Task: estimate the ML-r2SCAN+U+rVV10 result for RhSrRbCl₆ (space group P312, #149).
Answer: effective mass of conduction electrons within the a–b plane 8.3 m₀

Task: estimate the ML-r2SCAN+rVV10 result for PbBr4 (space group I4/mmm).
Answer: effective mass of conduction electrons within the a–b plane 0.47 m₀

Task: estimate the ML-r2SCAN+rVV10 result for CdCaBr₄ (space group R3m, #160).
Answer: effective mass of conduction electrons within the a–b plane 0.36 m₀

Task: estimate the ML-r2SCAN+U result for V2HgI6 (space group P42/mnm).
Answer: effective mass of conduction electrons within the a–b plane 1.23 m₀